These calculated values have been blurred a little, so none is exact

Within approximate HSE06, Cr_i migration in anatase O2Ti (triply positive, unpaired electrons: 3) is found to have a migration barrier (in all three dimensions) of 1.17 eV.